At the ML-r²SCAN+rVV10 level, melt-quenched amorphous 48.1In$_2$O$_3$·31.1GeO$_2$·10.4SnO$_2$·10.4ZnO (remark: a learned potential made the glass) shows an energy of formation of -1.77 eV per atom. At the ML-r²SCAN+rVV10 level, amorphous As20Sb16Ge28Te36 (remark: a learned potential made the glass) shows an energy of formation of 0.08 eV per atom.